Approximate values from a learned model (not calculations).

Q: What does ML-r2SCAN meta-GGA give for Mo2PtSe2 (space group P2_1/m)?
A: The bulk elastic modulus is 80 GPa.

Task: estimate the ML-r2SCAN+rVV10 result for Li4Cd2TlIn (space group P4/mmm).
Answer: elastic shear modulus 21.4 GPa

Q: What does ML-r2SCAN+rVV10 with HSE06 band edges give for the cubic Li2O (111)/rhombohedral YOF (0001) interface?
A: The valence band step from YOF to Li2O is 2.48 eV.

Q: What does ML-r2SCAN, quasi-harmonic to first order give for K8Zr3Ag4O12 (space group P-1)?
A: The direction-averaged linear expansion coefficient α_L(300 K) computed with the r2SCAN functional is 13.3 ppm/K.

Task: estimate the ML-r2SCANh result for GeAs2 (space group Pbam) (remark: without LO-TO splitting).
Answer: top zone-centre optical mode 297 cm^-1

Task: estimate the ML-r2SCAN meta-GGA result for Ba4GaBi (space group C2/c).
Answer: ω_p 1.31 eV

Task: estimate the ML-r2SCAN meta-GGA result for Mg6IrGa (space group Amm2).
Answer: ω_p 4.87 eV

Q: What does ML-r2SCAN meta-GGA give for Cs3Bi2Cl9 (cesium nonachlorodibismuthate) (space group Pnma)?
A: The optical permittivity ε_opt is 3.26.

Q: What does ML-HSE06 hybrid DFT give for CuSrF6 (space group P-1)?
A: The optical permittivity ε_opt is 3.34.

Task: estimate the ML-r2SCAN meta-GGA result for Ti3V9Cr3GeO26 (space group C2/m).
Answer: elastic shear modulus 91 GPa

Q: What does ML-DD-RSH-CAM give for a Na_Sr center in BaSr2O3 (space group Immm) (remark: further charges may be stable)?
A: The transition level ε(0/+) measured from the VBM is 0.97 eV.

Task: estimate the ML-DFT (PBEsol) result for a neutral v_Sr center in Sr2Ag6Al (space group P-3m1) (μ_Sr at the Sr-rich limit).
Answer: ΔE_f 2.32 eV